hexagonal N1 S1 Ta2 in P6_3/mmc, hexagonal
functional: ML-DFT (r2SCAN)
density: 12.8 g/cm3